Q: What does ML-r2SCAN meta-GGA give for orthorhombic Mg7Al2Bi2 (space group Cmmm, orthorhombic)?
A: The density is 3.99 g/cm³.

Q: What does ML-r2SCAN+U give for tetragonal LaWMo2O8 (space group I-4, tetragonal)?
A: The distance to the next conduction band of its spin is 0.21 eV.